Calculated results with some random noise added

Crystal & Symmetry & Case & Method & Remark & Result \\
\hline
Hf0.5Zr0.5O2 in hafnia's polar orthorhombic form, with Hf and Zr in alternate (001) planes & - & Sc on Hf's site next to a vacancy of O & approximate HSE06 & - & -1/-2 thermodynamic level (from VBM) 4.96 eV \\
α-quartz SiO2 & - & nearest-neighbour configuration of F on the O sublattice and the V_Si defect & approximate HSE06 & - & fixed-charge binding energy (q = +1) 2.96 eV \\
CoSi2 & - & As_Si + V_Si complex, fluorite-type & approximate r2SCAN & - & migration enthalpy (in all three dimensions) 2.4 eV \\
2H-WSe2 & P63/mmc & complex of a V_W vacancy and interstitial H & approximate HSE06 & - & stabilization energy of the pair in v_W(-2) + H_i(0) → v_W–H_i(-2) 1.64 eV \\
monoclinic HfO2 & P21/c & Sn at a site normally held by Hf and substitutional Sn on the Hf site side by side & approximate HSE06 & some electrons of Sn_Hf–Sn_Hf(-4) may be the host's own; the host may rearrange around Sn_Hf–Sn_Hf(-4) & -2/-4 thermodynamic level (from VBM) 4.6 eV \\
SiC & P63mc & vacancy-mediated Ga diffusion, 4H, on Si's site, paired with a vacancy of Si, charge -1, unpaired electrons: 2 & approximate HSE06 & - & migration barrier (within the (0 0 1) plane) 5.85 eV \\
cuprite Cu2O & - & 1NN complex of a vacancy left by a missing Cu atom with an extra H atom between lattice sites & approximate HSE06 & the host may rearrange around v_Cu(0) & binding energy (positive if they attract) (between neutral defects) 2.64 eV \\
rock-salt MgO & - & nearest-neighbour configuration of the Mg monovacancy and one Ga atom in place of a host Mg atom & approximate HSE06 & - & Fermi-level-dependent binding energy at the conduction band's bottom -0.68 eV \\
monoclinic ZrO2 & - & Al at a site normally held by Zr as a nearest neighbour of Ga on the Zr sublattice & approximate HSE06 & - & binding energy for E_F pinned at the conduction band's bottom 0.22 eV \\
rutile GeO2 & - & nearest-neighbor pair of antimony at a germanium site and antimony at a germanium site & approximate HSE06 & - & defect-pair binding energy for Sb_Ge(+1) + Sb_Ge(+1) → Sb_Ge–Sb_Ge(+2) -0.11 eV \\
CaF2 & Fm-3m & yttrium atom occupying a calcium site next to a vacant calcium site & approximate HSE06 & the host may rearrange around Y_Ca–v_Ca(+1) & +1/0 level relative to the VBM 1.57 eV \\
wurtzite GaN & - & empty Ga lattice site next to the Si_Ga substitutional defect & approximate HSE06 & - & location of ε(+1/0) above the valence band edge 0.85 eV \\
monoclinic Ga2O3 & - & N_O-Ti_Ga complex & approximate HSE06 & - & pair binding energy (N_O(-1) + Ti_Ga(+1) → N_O–Ti_Ga(0)) 0.4 eV \\
hexagonal La2O3 & - & silicon substituting for lanthanum paired with strontium at a lanthanum site & approximate HSE06 & - & binding energy of the neutral pair 4.09 eV \\
zinc-blende InP & F-43m & complex of Sn at a site normally held by In and P occupying one In site at nearest-neighbour separation & approximate HSE06 & - & binding energy for P_In(+2) + Sn_In(+1) → P_In–Sn_In(+3) -0.68 eV \\
HfSiO4 & I41/amd & Si on Hf's site next to interstitial H & approximate HSE06 & some electrons of Si_Hf–H_i(-3) may be the host's own & binding energy (positive if they attract) (Si_Hf(-2) + H_i(-1) → Si_Hf–H_i(-3)) -0.25 eV \\
corundum (Al2O3) & - & C substituting for O & approximate HSE06 & - & position of the +3/+2 level above the VBM 2.25 eV \\
zinc-blende SiGe & F-43m & As replacing a Si atom paired with a F atom at an interstitial site, an ordered alloy & approximate HSE06 & F_i can rearrange into a lower defect & equilibrium binding energy at the conduction band's bottom 0.22 eV \\
silicon & - & Al-on-Si substitution paired with the C interstitial at nearest-neighbour distance & approximate HSE06 & Al_Si–C_i can rearrange into a lower defect & binding energy (positive if they attract) (between neutral defects) 1.43 eV \\
ZrSiO4 & I41/amd & +5 state of P_i, zircon-type & approximate r2SCAN & r2SCAN's barrier changed by -0.30 eV from the smaller supercell to the larger, so it may not be converged in the cell's size; In r2SCAN a form with the displaced host atom further from the guest, or the host further rearranged, lies up to 0.6 eV below the lowest compact form & energy barrier for diffusion (excluding formation) (along [0 0 1]) 1.96 eV \\
rutile TiO2 & - & vacancy-mediated In_Ti (V_Ti partner) in the -5 charge state & approximate r2SCAN & The guest and the vacancy have formal charges of one sign, so they may repel, and be kept together only by the definition & migration barrier (in all three dimensions) 2.24 eV \\
zinc-blende ZnS & - & S vacancy with the Zn monovacancy as its nearest neighbour & approximate HSE06 & - & binding energy (positive if they attract) (v_S(+2) + v_Zn(-2) → v_S–v_Zn(0)) 2.4 eV \\
germanium & - & tin substituting for germanium paired with tin substituting for germanium & approximate HSE06 & - & binding energy for E_F pinned at the valence band's top -0.17 eV \\
BAs & F-43m & Mg hopping via vacancies, zinc-blende, on B's site, paired with a vacancy of B, charge -4 & approximate HSE06 & The guest and the vacancy have formal charges of one sign, so they may repel, and be kept together only by the definition; The r2SCAN search in 216 sites also met a path whose top is at only about 3.3 eV; The program warned of excitonic_instability at the lowest form or on the highest hop, so an electronic state may not be the lowest; At the highest saddle the closed shell isn't the lowest electronic state; In r2SCAN a state with 2 unpaired electrons is lower at the lowest form or the saddle, and no path was calculated in it & kinetic barrier to long-range diffusion (in all three dimensions) 3.95 eV \\
CdTe & F-43m & B(i)^+3, zinc-blende & approximate r2SCAN & - & migration enthalpy (in all three dimensions) 1.01 eV \\
antiferrodistortive SrTiO3 & - & La_Sr substitutional defect next to the V_O defect & approximate HSE06 & sensitive to the host's soft mode; the perfect host can distort, which the reference lacks & binding energy in the neutral charge state 0.62 eV \\
wurtzite AlN & - & Y_Al-N_i complex & approximate HSE06 & - & E(0/-1) − E_VBM 2.56 eV \\
In0.5Ga0.5As, with In and Ga in alternate (001) planes (the real alloy is mostly random) & - & interstitial Li with charge +1 & approximate HSE06 & - & migration enthalpy (within the (0 0 1) plane) 0.9 eV \\
cubic Y2O3 & Ia-3 & Ca_Y-Ge_Y complex & approximate HSE06 & some electrons of Ca_Y–Ge_Y(-3) may be the host's own & transition level above valence band (-2/-3) 5.63 eV \\
bixbyite In2O3 & - & Zr on In's site next to interstitial F & approximate HSE06 & - & ε(+1/0) − E_V 0.51 eV \\
molybdenite (MoS2) & P63/mmc & N_S-H_i pair & approximate HSE06 & - & binding energy, neutral complex from neutral partners 3.94 eV \\
ZB GaAs & - & complex of As at a site normally held by Ga and the Cu_Ga substitutional defect at nearest-neighbour separation & approximate HSE06 & - & neutral-state association energy 1.85 eV \\